Estimated by a model fitted to DFT

P4/mmm NbIr(101) covered by P6_422 tantalum disilicide (10-10) was studied in estimated r2SCAN+rVV10, where its separation work equals 4.16 J/m^2.